Output of a DFT surrogate for known or invented materials (not simulated directly).

With ML-HSE06 + SOC, we obtain for In0.25Al0.1875Ga0.5625As/In0.1875Al0.8125As on InP(001) (remark: this method failed a lab check) a VBO (In₀.₂₅Al₀.₁₈₇₅Ga₀.₅₆₂₅As − In₀.₁₈₇₅Al₀.₈₁₂₅As) of 0.33 eV.

With ML-HSE06 + SOC, we obtain for Al0.8125Ga0.1875As0.875Sb0.125/Ge on Si0.25Ge0.75(001) (remark: this method failed a lab check) a VBO (Al₀.₈₁₂₅Ga₀.₁₈₇₅As₀.₈₇₅Sb₀.₁₂₅ − Ge) of -0.83 eV.

Calculations on InGaP (43.75% In)/AlGaAs (12.5% Al) grown on InP(001) with ML-HSE06 + SOC (remark: this method failed a lab check) yield a VBO (In₀.₄₃₇₅Ga₀.₅₆₂₅P − Al₀.₁₂₅Ga₀.₈₇₅As) of -0.33 eV.

With ML-HSE06 + SOC, we obtain for In₀.₂₅Al₀.₁₈₇₅Ga₀.₅₆₂₅As/ZnSe grown on ZnSe(001) (remark: this method failed a lab check) a VBO (In₀.₂₅Al₀.₁₈₇₅Ga₀.₅₆₂₅As − ZnSe) of 0.93 eV.

With ML-HSE06 + SOC, we obtain for HgCdS (37.5% Hg)/CdMgSe (12.5% Cd) grown on InP₀.₇₅Sb₀.₂₅(001) (remark: this method failed a lab check) a VBO (Hg₀.₃₇₅Cd₀.₆₂₅S − Cd₀.₁₂₅Mg₀.₈₇₅Se) of 0.43 eV.

Calculations on In0.4375Ga0.5625As/In0.75Al0.125Ga0.125As0.0625P0.9375 on InP(001) with ML-HSE06 + SOC (remark: this method failed a lab check) yield a VBO (In₀.₄₃₇₅Ga₀.₅₆₂₅As − In₀.₇₅Al₀.₁₂₅Ga₀.₁₂₅As₀.₀₆₂₅P₀.₉₃₇₅) of 0.41 eV.

Calculations on CdS0.375Se0.625/MgSe on CdS0.625Te0.375(110) with ML-HSE06 + SOC (remark: this method failed a lab check) yield a VBO (CdS₀.₃₇₅Se₀.₆₂₅ − MgSe) of 0.58 eV.

With ML-HSE06 + SOC, we obtain for GaAs/Al0.0625Ga0.9375P0.875Sb0.125 on Ge(110) (remark: this method failed a lab check) a VBO (GaAs − Al₀.₀₆₂₅Ga₀.₉₃₇₅P₀.₈₇₅Sb₀.₁₂₅) of 0.11 eV.

With ML-HSE06 + SOC, we obtain for InP/Al₀.₅₆₂₅Ga₀.₄₃₇₅As₀.₃₇₅Sb₀.₆₂₅ grown on InP(001) (remark: this method failed a lab check) a VBO (InP − Al₀.₅₆₂₅Ga₀.₄₃₇₅As₀.₃₇₅Sb₀.₆₂₅) of -0.75 eV.

Calculations on ZnSSe (81.25% Se)/GaAsP (43.75% P) grown on GaAs(110) with ML-HSE06 + SOC (remark: this method failed a lab check) yield a VBO (ZnS₀.₁₈₇₅Se₀.₈₁₂₅ − GaAs₀.₅₆₂₅P₀.₄₃₇₅) of -0.88 eV.

With ML-HSE06 + SOC, we obtain for Zn₀.₉₃₇₅Cd₀.₀₆₂₅S₀.₃₇₅Se₀.₆₂₅/SiGe (59.375% Ge) grown on Ge(110) (remark: this method failed a lab check) a VBO (Zn₀.₉₃₇₅Cd₀.₀₆₂₅S₀.₃₇₅Se₀.₆₂₅ − Si₀.₄₀₆₂₅Ge₀.₅₉₃₇₅) of -1.44 eV.

With ML-HSE06 + SOC, we obtain for InAsP (81.25% P)/Al₀.₃₁₂₅Ga₀.₆₈₇₅As₀.₉₃₇₅Sb₀.₀₆₂₅ grown on InP(110) (remark: this method failed a lab check) a VBO (InAs₀.₁₈₇₅P₀.₈₁₂₅ − Al₀.₃₁₂₅Ga₀.₆₈₇₅As₀.₉₃₇₅Sb₀.₀₆₂₅) of -0.34 eV.